Values estimated by a neural network for possibly hypothetical materials.

crystal, functional, interfacial energy [J/m²]
Hf2Ni on a Ga2AsP(001) substrate, ML-r2SCAN meta-GGA, -0.2